According to ML-r2SCAN, MnFeSn (space group P$\bar{3}$m1) has an elastic shear modulus of 40.7 GPa.
According to ML-HSE06, oxygen substituting for tellurium in MoTe$_2$ (space group P$\bar{6}$m2) (remark: further charges may be stable) has an ε(0/-1) − E$_v$ of 1.36 eV.